| formula | symmetry | functional | width of the hyperbolic region [eV] |
|---|---|---|---|
| BaCu<sub>4</sub>P<sub>2</sub> | R-3m | ML-r2SCAN meta-GGA | 0.000 |
| Cu<sub>3</sub>Pd<sub>4</sub>Ba<sub>2</sub> | C2/m | ML-r2SCAN meta-GGA | 0.000 |